Machine-learning estimates, not calculations

4H-SiC, 1NN complex of interstitial Fe with substitutional O on the C site; ML-predicted HSE06; binding energy (attraction positive) for O_C(0) + Fe_i(0) → O_C–Fe_i(0): 1.35 eV
monoclinic HfO2, Co_i-Cu_i pair; ML-predicted HSE06; pair binding energy (Co_i(0) + Cu_i(-1) → Co_i–Cu_i(-1)): 0.61 eV
wurtzite GaN [P63mc], Y_Ga-V_Ga complex; ML-HSE06; reaction energy gain for Y_Ga(0) + v_Ga(0) → Y_Ga–v_Ga(0): 0.57 eV